Crystal & Symmetry & Method & Result \\
\hline
ZrTaCN & P4/mmm & ML-DFT-r2SCAN & formation energy per atom -1.23 eV atom⁻¹ \\
RaGa2Si2O8 & P-3 & ML-DFT-HSE06 & estimated E$_{gap}$ 5.90 eV \\